Machine-learning estimates for possibly hypothetical materials:

Sr2FeGa (P-3m1) was studied in ML-r2SCAN, where its phonon-limited resistivity at 300 K equals 58 μΩ cm.

Within ML-r²SCAN+rVV10, amorphous Te0.47Ta0.45B0.08O2.185 (remark: a learned potential made the glass) is found to have a density of 6.2 g/cm³.

Ca(N2)3 (#15) was studied in ML-r2SCAN, where its mean linear thermal expansion at 300 K equals 28 ppm/K.

Within ML-r2SCAN, amorphous SiO2/HfO2 with a mixed-oxide dipole layer (50% B, 50% V) (remark: a learned potential made the glass; this method failed a lab check; the HfO2 is largely crystalline) is found to have a threshold shift of -0.19 V.

Within ML-r2SCAN, the TiNi3/Si(111) interface, with Be segregated at the interface is found to have an interface energy of 0.4 J/m².

amorphous Ge13Se64Te23 was studied in ML-r²SCAN+rVV10 (remark: a learned potential made the glass), where its formation energy equals 0.0 eV/atom.

A (0 1 0)-oriented surface of KBa2Ag3Te6 (#59) was studied in ML-r²SCAN+rVV10, where its work function equals 3.9 eV.

Within ML-HSE06, C12H22CoO6 (P-1) is found to have an electronic permittivity of 2.5.

A (10-17)-oriented surface of WSi3 (#166) was studied in ML-r²SCAN+rVV10, where its work function equals 4.7 eV.

amorphous Si75Y13Al12 oxynitride with 60% N was studied in ML-r²SCAN+rVV10 (remark: a learned potential made the glass), where its density equals 3.3 g/cm³.

YGa3(InO3)4 (#155) was studied in ML-HSE06, where its predicted band gap equals 3.6 eV.

Within ML-r²SCAN with HSE06 band edges, arsenic substituting for oxygen in La2O2Te (lanthanum oxytelluride) (#139) (remark: further charges may be stable) is found to have a transition level above valence band (0/-1) of 0.7 eV.

NaTa0.75Nb0.25O3/NaNbO3 on SrZr0.25Hf0.75O3(001) was studied in an ML model of a dielectric-dependent hybrid with spin–orbit coupling (remark: this method failed a lab check), where its electron barrier from the first layer into the second equals -0.4 eV.

Within ML-r²SCAN+rVV10, the Sb(01-12)–ML MoSSe (S side down) interface is found to have a unrelaxed work of separation of 0.4 J/m².

Pt3Zn3Ga (#166) was studied in ML-r2SCAN, where its bulk modulus equals 161 GPa.

the Im-3m W(100)/I-42d CuBSe2(101) interface was studied in ML-r²SCAN+rVV10 with HSE06 band edges (remark: this method failed a lab check), where its electron barrier equals 1.5 eV.

InAs0.375P0.625/In0.3125Al0.375Ga0.3125Sb on In0.375Al0.625As(001) was studied in ML-HSE06 with spin–orbit coupling (remark: this method failed a lab check), where its electron barrier from the first layer into the second equals 0.7 eV.

YSc2Ag3Se4S2 (#2) was studied in ML-r2SCAN, where its shear modulus equals 24 GPa.

the Pd/O-terminated diamond(100) interface was studied in ML-r2SCAN, where its interface energy equals 0.2 J/m².

Within ML-r2SCAN, CaLa2Pr9Si24 (#99) is found to have a plasma frequency of 3.1 eV.

amorphous Si0.37Mg0.34Al0.25Ti0.04O1.535 was studied in an ML model of a learned potential, where its density equals 2.6 g/cm³.

Si0.21875Ge0.78125/Si0.0625Ge0.8125Sn0.125 on GaAs(001) was studied in ML-HSE06 with spin–orbit coupling (remark: this method failed a lab check), where its hole barrier from the first layer into the second equals -0.4 eV.

K6Sn2TeS6 (P21/c) was studied in ML-r2SCAN, where its bulk modulus equals 17 GPa.

a film of BeZr on a-SiO2 was studied in ML-r2SCAN (remark: a learned potential made the glass), where its unrelaxed work of separation equals 3.0 J/m².